Estimates, from a fitted model

Columns: ML-estimated E_g [electronvolts]; ML-estimated modulus of elasticity [GPa]; ML-estimated polycrystalline bulk modulus [GPa]
Mg0.6Ge0.4Se 1.86 71 48.6
Cu1.6Fe0.4O (copper iron oxide) 1.99 58 103
CsLi2Sb (cesium lithium antimonide) 1.40 27.6 16.5
Rb2ZrI6 (rubidium zirconium iodide) 2.17 15.6 11.6
SmB0.95Y0.05Sb2O8 3.50 142 125
H21Na5Se13 3.71 13.4 10.7
Ga0.8Al0.2TeBr 2.34 28.3 20.6
Ca2AlTaS6 (calcium aluminum tantalum sulfide) 1.95 83 64
Zn2PbCl8 (zinc lead chloride) 3.72 20.0 18.6
Y3Mn2InS10 (yttrium manganese indium sulfide) 1.71 71 70
Er3Al3Te5Cl20 2.96 18.3 15.8
Tl2Se3 (thallium selenide) 1.08 23.7 22.2
K2Ca3SnCl10 (potassium calcium tin chloride) 4.47 25.7 20.9
F4H19Cs19Hg7N4S19 2.52 20.4 18.5
CrTa0.98Nb0.02O4 2.86 281 185
K0.1Na5.9Be8O11 (potassium sodium beryllium oxide) 5.43 107 72
KAl3P2S10 3.46 32.7 22.3
Ge0.01Te0.03Pb0.97S0.99 0.52 67 49.4
In0.9Ga1.1O3 (indium gallium oxide) 3.47 222 200
ordered Ba0.5Sr0.5WO4 4.80 81 66
Gd2Zn3S16P4 3.09 46.5 36.8
Sr2ZnP2 (strontium zinc phosphide) 1.68 77 52
Y2H22C8I8N2O 2.67 12.2 10.9
ZnAl2Se2S2 3.65 73 52
RuAs4 (ruthenium arsenide) 0.31 200 126
Cs6Ho21Te33.2S0.8Cl (C2/m) 1.24 43.5 29.6
Ag2Y0.01Bi0.99O3 (silver yttrium bismuth oxide) 1.29 56 72
ScAlSe3 (scandium aluminum selenide) 2.07 52 36.2
Eu0.4Bi1.6MnGe2Se6O 1.22 45.9 41.1
CdCe4(SbSe4)6 0.96 43.1 37.2
NaGaGeS4 3.26 33.8 26.2
Cu0.582Mg0.388Ga1.98O4 (copper magnesium gallium oxide) 2.85 200 187